Estimates, from a fitted model

For each compound: ML-estimated fundamental band gap [electronvolts]; ML-estimated total thermal conductivity [W/(m K)]; ML-estimated Debye temperature [kelvin]; ML-estimated enthalpy of formation [eV per atom]; ML-estimated compression modulus [gigapascals]
In0.7Al0.3N (P63mc): 1.97 23.2 470 -0.52 151
O29 P6 Sr2 Ta4 Te1: 3.84 2.10 400 -2.74 60
Ru1 Si2: 0.83 16.8 600 -0.50 199
Pb0.98SeSn0.02: 0.18 1.59 170 -0.50 52
Cu1 Li1 O4 P1: 3.29 3.80 520 -2.15 73
NaEuO2: 3.54 4.92 370 -2.81 90
AgSn0.82Bi0.18Se2: 0.59 0.380 170 -0.33 56
Rb1.84Cs0.16TeI6: 1.40 0.452 110 -0.83 13.5
Ag2 Gd2 O10 Ti3: 3.00 1.44 420 -2.91 151
AsIn0.73Ga0.27: 0.56 8.7 260 -0.31 62
InSb1.3Bi0.7Se4Br: 1.26 0.51 170 -0.45 32.2
Tl1.6Zn1.25Sn0.98Ti0.32Se3.68: 1.32 0.424 160 -0.59 27.5
Ba1 Be1 Se2: 3.24 1.78 250 -1.61 47.8
Ca2MgAsSb: 1.35 1.60 300 -1.10 42.6
NaPrO2: 4.55 3.08 390 -2.94 85
GaC0.02Sb0.98: 0.64 17.7 270 -0.19 58
P1 Rh1 S1 (Pbcn): 1.28 21.6 510 -0.84 175
Zn3.6Cu0.4B6O13: 4.46 11.0 740 -2.44 189
V2O4.7S0.3: 1.38 2.60 470 -2.32 79
Cu6Hg3Ge0.16As3.84S12: 1.47 0.85 250 -0.26 61
K2HgH4S2O2 (Cccm): 2.97 0.95 200 -0.94 18.9
Bi4 Ge3 O6 S6: 2.02 1.34 250 -1.00 49.9
Ba4 Cl8 P1 Tb1: 2.98 0.57 200 -2.61 31.3
Br2 Ni6 O22 P6 Ru1: 2.29 3.71 470 -1.97 91